Surrogate-model predictions (not first-principles results)

Crystal & Space group & Case & Theory & Remark & Result \\
\hline
SrTi0.75Ge0.25O3/SrHf0.5Sn0.5O3 on CaTiO3(001) & - & - & an ML model of a dielectric-dependent hybrid with spin–orbit coupling & this method failed a lab check & barrier height for holes going from SrTi0.75Ge0.25O3 to SrHf0.5Sn0.5O3 0.79 eV \\
Co0.93Y0.07 amorphous alloy & - & - & ML-r2SCAN meta-GGA & a learned potential made the glass; the modulus is about 15% above a fully relaxed glass's & Young's modulus E 136 GPa \\
CsTl2AgI4 & P2/m & - & ML-r2SCAN+rVV10 & - & m_h 0.95 mₑ \\
ordered Al0.4In0.2Ga0.4Sb(1-11) surface & No. 1 & from the bulk band edges & ML-HSE06 hybrid DFT & - & IP 4.89 eV \\